Estimated by a model fitted to DFT

At the ML-estimated HSE06 level, the Y_Hf-Ni_i complex in HfO2 [Pca21] (remark: shallow levels aren't counted) shows a (-2/-3) level measured from the valence band maximum of 5.5 eV. At the ML-estimated HSE06 level, a single Zn atom replacing Al with Mn substituting for Al as its nearest neighbour in α-Al2O3 (remark: shallow levels aren't counted) shows a transition level above valence band (-1/-2) of 4.11 eV. At the surrogate HSE06 level, N on the As sublattice adjacent to Ta occupying one B site in zinc-blende BAs (remark: shallow levels aren't counted) shows a thermodynamic charge transition level (0/-1) from the valence band of 1.49 eV. According to ML-predicted HSE06, a complex of Ni at an interstitial site and a single C atom replacing Si at nearest-neighbour separation in 4H-SiC [P63mc] (remark: shallow levels aren't counted) has a +1/0 ionization level above the VBM of 1.22 eV. At the ML-predicted HSE06 level, the F_i defect and the Ag_Ga substitutional defect side by side in wurtzite GaN (remark: shallow levels aren't counted) shows a ε(+1/0) above the valence band maximum of 0.43 eV. According to ML-estimated HSE06, C at an interstitial site next to the Fe_i defect in silicon (remark: shallow levels aren't counted) has a transition level above valence band (+1/0) of 0.33 eV. According to ML-estimated HSE06, substitutional Na on the Cu site next to Sn on the Cu sublattice in Cu2O [Pn-3m] (remark: shallow levels aren't counted) has a (0/-1) level measured from the valence band maximum of 1.89 eV. At the surrogate HSE06 level, Hf on W's site next to Zr on W's site in 2H-WS2 [P63/mmc] (remark: shallow levels aren't counted) shows a ε(-2/-3) above the valence band maximum of 1.27 eV. According to surrogate HSE06, a vacancy left by a missing O atom in the first coordination shell of the Mo-on-La substitution in hexagonal La2O3 [P-3m1] (remark: shallow levels aren't counted) has a E(0/-1) − E_VBM of 4.25 eV. According to ML-predicted HSE06, a complex of As on the Si site and a H interstitial in β-Si3N4 (remark: shallow levels aren't counted) has a transition level above valence band (+2/0) of 2.1 eV. According to estimated HSE06, C on O's site next to Ca on Si's site in α-quartz SiO2 (remark: shallow levels aren't counted) has a transition level for +2/+1 relative to the VBM of 2.71 eV. At the estimated HSE06 level, the Cl_O-C_i complex in zincite (ZnO) (remark: shallow levels aren't counted) shows a +3/+2 thermodynamic level (from VBM) of 0.56 eV.